Estimated by a model fitted to DFT

At the estimated HSE06 level, a Ni_i interstitial next to an extra, interstitial O atom in rhombohedral LaAlO3 [R-3c] shows a binding energy of the -2 complex of 0.6 eV.

At the surrogate HSE06 level, the Lu-on-Sn substitution and substitutional Fe on the Sn site side by side in tetragonal SnO shows a binding energy (positive if they attract) (Fe_Sn(+1) + Lu_Sn(-1) → Fe_Sn–Lu_Sn(0)) of 0.35 eV.

At the ML-predicted HSE06 level, an extra, interstitial Cu atom next to a Na atom at an interstitial site in polar orthorhombic HfO2 [Pca21] shows a stabilization energy of the pair in Cu_i(+1) + Na_i(+1) → Cu_i–Na_i(+2) of 0.01 eV.

According to ML-HSE06, a complex of molybdenum substituting for tungsten and phosphorus substituting for tungsten in bulk 2H-WS2 has a stabilization energy of the pair in Mo_W(0) + P_W(0) → Mo_W–P_W(0) of -0.12 eV.